Predictions of a model fitted to DFT for known or invented materials:

1. Fm-3m Al(111) on Fm-3m NaH(100): ML-r2SCAN+rVV10 with HSE06 band edges (remark: this method failed a lab check) n-type SBH 1.79 eV
2. LaMg₃(111) on top of AlInN₂(100) [wurtzite (11-20)]: ML-r2SCAN+rVV10 with HSE06 band edges (remark: this method failed a lab check) n-type SBH 0.59 eV
3. P63/mmc AlTi4N3(0001) on R-3m MgCN2(01-12): ML-r2SCAN+rVV10 with HSE06 band edges (remark: this method failed a lab check) n-type SBH 1.52 eV
4. Ta₂C(011̄1) on top of FeP₂(010), fit 3: ML-r2SCAN+rVV10 with HSE06 band edges (remark: this method failed a lab check) n-type SBH 0.28 eV
5. Hf(101̄0) on top of PbSe(100): ML-r2SCAN+rVV10 with HSE06 band edges (remark: this method failed a lab check) n-type SBH -0.03 eV
6. Ta(110) on top of AlP(110): ML-r2SCAN+rVV10 with HSE06 band edges (remark: this method failed a lab check) n-type SBH 0.46 eV
7. LaSb(100) on top of FeBO₃(0001): ML-r2SCAN+rVV10 with HSE06 band edges (remark: this method failed a lab check) n-type SBH 0.96 eV
8. Ag(100) on top of MgMoN₂(101̄2): ML-r2SCAN+rVV10 with HSE06 band edges (remark: this method failed a lab check) n-type SBH 1.19 eV
9. ScAl₃(100) on top of PbCl₂(100): ML-r2SCAN+rVV10 with HSE06 band edges (remark: this method failed a lab check) n-type SBH 1.23 eV
10. P4/mbm Hf3Si2(110) on R-3m Bi2Te3(0001): ML-r2SCAN+rVV10 with HSE06 band edges (remark: this method failed a lab check) n-type SBH -0.51 eV
11. IrO₂(100) on top of Ca₂Ge(100), fit 2: ML-r2SCAN+rVV10 with HSE06 band edges (remark: this method failed a lab check) n-type SBH 0.65 eV
12. P42/mnm IrO2(100) on C2/m Sc2Si2O7(110): ML-r2SCAN+rVV10 with HSE06 band edges (remark: this method failed a lab check) n-type SBH 3.45 eV
13. Re(101̄1) on top of Y₂GeTe₅(100) (P2₁/c): ML-r2SCAN+rVV10 with HSE06 band edges (remark: this method failed a lab check) n-type SBH 0.26 eV
14. Pbam Ti9Se2(010) on Ia-3 In2O3(110): ML-r2SCAN+rVV10 with HSE06 band edges (remark: this method failed a lab check) n-type SBH -0.44 eV
15. Ti₃O(0001) on top of ZnF₂(100): ML-r2SCAN+rVV10 with HSE06 band edges (remark: this method failed a lab check) n-type SBH 0.86 eV
16. Au(111) on top of ScPtSb(100): ML-r2SCAN+rVV10 with HSE06 band edges (remark: this method failed a lab check) n-type SBH 0.88 eV
17. Ta₄AlC₃(0001) on top of hexagonal MoS₂(0001): ML-r2SCAN+rVV10 with HSE06 band edges (remark: this method failed a lab check) n-type SBH 0.61 eV
18. I41/amd Sn(110) on P63/mmc CuAlO2(11-20): ML-r2SCAN+rVV10 with HSE06 band edges (remark: this method failed a lab check) n-type SBH 1.93 eV
19. CuTe(001) on top of cubic GaN(110): ML-r2SCAN+rVV10 with HSE06 band edges (remark: this method failed a lab check) n-type SBH 1.54 eV
20. Y₅Si₃(101̄0) on top of ScAlN₂(010) [wurtzite (10-10)]: ML-r2SCAN+rVV10 with HSE06 band edges (remark: this method failed a lab check) n-type SBH 1.68 eV
21. Ti₂AlC(0001) on top of Sb₂Se₃(100): ML-r2SCAN+rVV10 with HSE06 band edges (remark: this method failed a lab check) n-type SBH 0.66 eV
22. NiSi₂(111) on top of Ag₂BaGeS₄(001): ML-r2SCAN+rVV10 with HSE06 band edges (remark: this method failed a lab check) n-type SBH 0.75 eV
23. Mo₂N(001) on top of ZnO(112̄0): ML-r2SCAN+rVV10 with HSE06 band edges (remark: this method failed a lab check) n-type SBH -0.07 eV
24. Ti₅Si₄(001) on top of Sb₂Te₃(0001): ML-r2SCAN+rVV10 with HSE06 band edges (remark: this method failed a lab check) n-type SBH -0.07 eV